Neural-network predictions for known or invented materials (not calculations):

crystal & method & interface energy [J/m2] \\
\hline
BePd/InAlP$_{2}$ (001) Schottky junction & ML-r²SCAN & 0.8 \\
VH$_{2}$/α-Ga$_{2}$O$_{3}$ (0001) Schottky junction & ML-r²SCAN & 0.0 \\
ZrRu$_{2}$/4H-SiC (000$\bar{1}$) Schottky junction & ML-r²SCAN & 0.9 \\
ScGa/InAs (110) Schottky junction & ML-r²SCAN & -0.6 \\
Cr3Ga on Ge(111) & ML-r²SCAN & 1.4 \\
ReSi on 6H-SiC(0001) & ML-r²SCAN & 2.0 \\
FeGe/Si (001) Schottky junction & ML-r²SCAN & 1.5 \\
Lu on ZnSe(110) & ML-r²SCAN & -3.2 \\
Ti$_{3}$Cu$_{4}$/Cd$_{2}$SeTe (110) Schottky junction & ML-r²SCAN & 0.0 \\
HfGe$_{2}$/6H-SiC (0001) Schottky junction & ML-r²SCAN & 1.5 \\
TiCu$_{2}$Al/GaAs (001) Schottky junction & ML-r²SCAN & 0.9 \\
NiSi$_{2}$/CdS (0001) Schottky junction & ML-r²SCAN & 0.8 \\